Q: What does ML-r²SCAN+rVV10 give for orthorhombic TiGe₂(010) on hexagonal MoC(101̄1) (remark: this method failed a lab check)?
A: The interfacial work of separation is 3.1 J/m2.

Task: estimate the ML-r²SCAN+rVV10 result for I-42m V3S(110) on Pnma BaH2(001), fit 3 (remark: this method failed a lab check).
Answer: interfacial work of separation 1.4 J/m2